{"compound": "Rb6Sn3Po2TeSe4S2", "space_group": "Pm", "method": "ML-r²SCAN+rVV10", "energy separation to the next conduction band [eV]": 0.44}